Output of a DFT surrogate for known or invented materials (not first-principles results)

## Pt3Sc2(0001) surface (R-3, no. 148)
ML-GGA-PBEsol results
surface energy: 1.48 J/m²